## CsSc2AlTl2Sn2F16 [P21/c]
ML-r2SCAN meta-GGA results
elastic constant C11: 58 GPa